Task: estimate the ML-DFT-r2SCAN result for SnCu5 (Cmmm).
Answer: absorption of a small sphere in water (700 to 1350 nm) 1.6 μm²/μm³